formula, theory, remark, electron injection barrier [eV]
a-La0.8Hf0.2O1.6/Si stack, ML-r2SCAN with hybrid band edges, a learned potential made the glass; this method failed a lab check, 1.8
amorphous Dy0.7Ti0.3O1.2Cl0.3 on In2AsP, ML-r2SCAN with hybrid band edges, a learned potential made the glass; this method failed a lab check; 4f levels left out, 2.6
a-BNdO3/4H-SiC stack, ML-r2SCAN with hybrid band edges, a learned potential made the glass; this method failed a lab check; 4f levels left out, 1.2
a-Ho0.7Mg0.3O1.35/SiGe stack, ML-r2SCAN with hybrid band edges, a learned potential made the glass; this method failed a lab check; 4f levels left out, 2.0